Surrogate-model predictions for real and hypothetical materials

When the (100) surface of Pd8PtZn2 (C2/m) is calculated with ML-DFT-r2SCAN, the surface energy is 1.68 J/m2.

When the (110) surface of PrCd3 (Fm-3m) is calculated with ML-DFT-PBEsol, the surface energy is 0.93 J/m2.

We ran ML-r2SCAN+rVV10 on the (0001) surface of Se2Y3 (P-3m1) and found that its surface energy is 1.06 J/m2.

We ran ML-DFT-r2SCAN on the (100) surface of AlAs3Ga2 (I-4m2) and found that its surface energy is 0.78 J/m2.

When the (001) surface of HgSnAs (C2/m) is calculated with ML-r2SCAN+rVV10, the surface energy is 0.36 J/m2.

When the (100) surface of O24Ra8Ti7Zr (I4mm) is calculated with ML-DFT-r2SCAN, the surface energy is 1.08 J/m2.

When the (112) surface of GeSeTe (I4_1/acd) is calculated with ML-r2SCAN+rVV10, the surface energy is 0.34 J/m2.

We ran ML-DFT-r2SCAN on the (001) surface of Y2TiO5 (Pnma) and found that its surface energy is 1.21 J/m2.

When the (011) surface of Ge2SrZn (Pnma) is calculated with ML-DFT-r2SCAN, the surface energy is 0.70 J/m2.

When the (001) surface of PbSi8V5 (Pm) is calculated with ML-DFT-r2SCAN, the surface energy is 0.80 J/m2.

We ran ML-r2SCAN+rVV10 on the (112) surface of CaNiGa4 (Cmcm) and found that its surface energy is 1.16 J/m2.

We ran ML-DFT-r2SCAN on the (001) surface of AlSi (P2/m) and found that its surface energy is 0.77 J/m2.

We ran ML-DFT-r2SCAN on the (1-10) surface of Co4F22GeSr3 (P1) and found that its surface energy is 0.35 J/m2.

When the (40-1) surface of Ca3Cu2Ge4 (C2/m) is calculated with ML-DFT-r2SCAN, the surface energy is 0.88 J/m2.

When the (310) surface of Fe8Pt (I4/mmm) is calculated with ML-DFT-r2SCAN, the surface energy is 2.42 J/m2.

When the (10-11) surface of LaSiW (P-62m) is calculated with ML-DFT-r2SCAN, the surface energy is 1.22 J/m2.